Neural-network predictions for materials that may not exist:

Calculations on Ca-terminated CaZrO3 (010) (orthorhombic perovskite structure) covered by AgMg (110) with ML-r2SCAN+rVV10 with HSE06 band edges yield an electron barrier of 1.58 eV.

Calculations on ZrO2 (−111) (baddeleyite structure) covered by Cu3Au (111) with ML-r2SCAN+rVV10 with HSE06 band edges yield an electron barrier of 1.62 eV.

Calculations on KCl (001) (rock salt structure) covered by Cd (0001) with ML-r2SCAN+rVV10 with HSE06 band edges yield an electron barrier of 2.77 eV.

With ML-r2SCAN+rVV10 with HSE06 band edges, we obtain for NaCl (110) (rock salt structure) covered by W (110) an electron barrier of 2.11 eV.

Calculations on BaO-terminated BaSnO3 (001) (cubic perovskite structure) covered by Ir (001) with ML-r2SCAN+rVV10 with HSE06 band edges yield an electron barrier of -0.04 eV.

With ML-r2SCAN+rVV10 with HSE06 band edges, we obtain for Pt3Sn(111) on CaTiO3(001) (orthorhombic perovskite structure) an electron barrier of 0.63 eV.

Calculations on TiO2-terminated BaTiO3 (001) (cubic perovskite structure) covered by CoAl (110) with ML-r2SCAN+rVV10 with HSE06 band edges yield an electron barrier of 0.03 eV.

Calculations on Na2O (110) (antifluorite structure) covered by Bi (0001) with ML-r2SCAN+rVV10 with HSE06 band edges yield an electron barrier of 1.19 eV.

Calculations on BeO (10−10) (wurtzite structure) covered by Ag (001) with ML-r2SCAN+rVV10 with HSE06 band edges yield an electron barrier of 5.08 eV.

With ML-r2SCAN+rVV10 with HSE06 band edges, we obtain for NaTaO3 (010) (orthorhombic perovskite structure) covered by Bi (0001) an electron barrier of 1.12 eV.

Calculations on Ir(111) on LiYF4(101) (scheelite structure) with ML-r2SCAN+rVV10 with HSE06 band edges yield an electron barrier of 5.00 eV.

Calculations on YPO4 (100) (zircon structure) covered by W (110) with ML-r2SCAN+rVV10 with HSE06 band edges yield an electron barrier of 3.44 eV.

With ML-r2SCAN+rVV10 with HSE06 band edges, we obtain for WO3 (−101) (monoclinic tungsten trioxide structure) covered by Cd (0001) an electron barrier of 0.09 eV.

Calculations on AlN (10−10) (wurtzite structure) covered by CoAl (110) with ML-r2SCAN+rVV10 with HSE06 band edges yield an electron barrier of 3.07 eV.

With ML-r2SCAN+rVV10 with HSE06 band edges, we obtain for Al2O3 (100) (β-gallia structure) covered by Na (110) an electron barrier of 1.17 eV.

Calculations on Li-terminated LiAlO2 (101) (γ-LiAlO2 structure) covered by Pd (001) with ML-r2SCAN+rVV10 with HSE06 band edges yield an electron barrier of 3.20 eV.

Calculations on Sc2Si2O7 (111) (thortveitite structure) covered by NiAl (110) with ML-r2SCAN+rVV10 with HSE06 band edges yield an electron barrier of 2.01 eV.

Calculations on Si3N4 (10−10) (α-silicon nitride structure) covered by Pd (111) with ML-r2SCAN+rVV10 with HSE06 band edges yield an electron barrier of 4.43 eV.

With ML-r2SCAN+rVV10 with HSE06 band edges, we obtain for Al(111) on CaTiO3(001) (orthorhombic perovskite structure) an electron barrier of 0.02 eV.

With ML-r2SCAN+rVV10 with HSE06 band edges, we obtain for Li3PO4 (110) (lithiophosphate structure) covered by TiAl (101) an electron barrier of 3.83 eV.

Calculations on In(101) on BaO-ended BaSnO3(001) (cubic perovskite structure) with ML-r2SCAN+rVV10 with HSE06 band edges yield an electron barrier of -0.46 eV.

With ML-r2SCAN+rVV10 with HSE06 band edges, we obtain for MgWO4 (010) (wolframite structure) covered by Sb (0001) an electron barrier of 1.33 eV.

Calculations on Na2O (111) (antifluorite structure) covered by Ni (111) with ML-r2SCAN+rVV10 with HSE06 band edges yield an electron barrier of 2.52 eV.

Calculations on CaCO3 (10−14) (calcite structure) covered by CuAu (101) with ML-r2SCAN+rVV10 with HSE06 band edges yield an electron barrier of 4.04 eV.